Surrogate-model predictions for real and hypothetical materials (not simulated directly):

| Formula | Symmetry | Theory | Static dielectric constant κ |
|---|---|---|---|
| PbCl4 | #88 | ML-r2SCAN+U and HSE06 | 8.5 |
| Ti2O(VO4)2 | P-1 | ML-r2SCAN meta-GGA | 32.2 |
| KTl4Lu5Ge5O20 | #81 | ML-HSE06 hybrid DFT | 18.2 |
| Ra3Ag2S4 | C2/m | ML-r2SCAN and r2SCAN+rVV10 | 14.3 |
| ordered Mg0.2Zn0.8Te | #156 | ML-r2SCAN meta-GGA | 9.5 |
| NaAgSiF6 | #71 | ML-r2SCAN meta-GGA | 5.44 |
| TmCuTe2 | #54 | ML-r2SCAN and r2SCAN+rVV10 | 16.7 |
| trigonal FeGa2S4 | - | ML-r2SCAN and HSE06 | 9.2 |
| Ca2NdSbO6 | #14 | ML-r2SCAN meta-GGA | 19.8 |
| Dy2TiO5 | Pnma | ML-r2SCANh | 14.5 |
| Mg2VI6 | #162 | ML-r2SCAN+U+rVV10 and HSE06 | 6.22 |
| Y4SnS8 | #62 | ML-r2SCAN meta-GGA | 16.8 |
| RbNa5Be8O11 | #2 | ML-r2SCAN meta-GGA | 9.0 |
| SrPbZr2O6 | #164 | ML-r2SCANh | 77 |
| Rb2SrTa2O7 | I4/mmm | ML-r2SCAN0 | 33.8 |
| MgGeAsP | #9 | ML-r2SCAN and r2SCAN+rVV10 | 11.3 |
| Nd2Pd(SO4)2(TeO3)2 | #2 | ML-r2SCAN+U and HSE06 | 8.5 |
| Li2CoInO4 | #33 | ML-r2SCAN+U and HSE06 | 10.0 |
| CaAu2F8 | #14 | ML-r2SCAN meta-GGA | 4.69 |
| Ba3Pr2Cu2PtO10 | #12 | ML-r2SCAN and HSE06 | 15.9 |
| CaZn2(PO4)2 | #14 | ML-r2SCAN meta-GGA | 6.8 |
| ScNbF7 | C2/m | ML-r2SCAN meta-GGA | 8.6 |
| RbTlNd4Sb2W4O24 | #5 | ML-PBE0 | 15.1 |
| Ba3Mn4TlF16 | #15 | ML-r2SCAN+U and HSE06 | 13.2 |